Estimated by a model fitted to DFT

## P6/mmm FeSn(0001) on Pnma YAlO3(110)
surrogate r²SCAN+rVV10 results
remark: this method failed a lab check: work of separation
work of interfacial separation: 0.89 J/m²

## hexagonal Ti$_{2}$AlC (0001) on top of tetragonal Nd$_{2}$O$_{2}$Te (103)
surrogate r²SCAN+rVV10 results
remark: this method failed a lab check: work of separation
work of interfacial separation: 2.14 J/m²